Crystal; Symmetry; Case; Method; Remark; Result
thortveitite-structured Sc2Si2O7(110)–CuPd(110) interface; -; -; ML-r2SCAN+rVV10; this method failed a lab check; reversible work per unit area to separate the interface into two free surfaces 0.90 J/m²
In5 Ir2; P6_3/mmc, no. 194; (10-10) face; ML-r²SCAN; -; surface energy σ 0.91 J/m²
Pd1 S5 Sr2; P2_12_12, no. 18; (100) face, from the bulk band edges; ML-HSE06; -; ionization energy 5.19 eV
film of Ta2Si on AlSb(001); -; -; ML-r²SCAN; -; interface energy per unit area 1.49 J/m²